Q: What does ML-r²SCAN+rVV10 shifted to the HSE06 gap give for HgZrO₂ [R-3m, No. 166]?
A: The refractive index perpendicular to the c axis at 589 nm is 3.52.

Q: What does ML-r²SCAN shifted to the HSE06 gap+SOC give for NaKCa2Bi2 [P4mm]?
A: The refractive index perpendicular to the c axis at 589 nm is 3.51.

Task: estimate the ML-r²SCAN+rVV10 shifted to the HSE06 gap result for CsAgPuCl₆ [P-31c, No. 163].
Answer: refractive index perpendicular to the c axis at 589 nm 1.90

Task: estimate the ML-r²SCAN shifted to the HSE06 gap result for Sr₁₀N₅BrCl₄ [R-3m, No. 166].
Answer: refractive index perpendicular to the c axis at 589 nm 2.16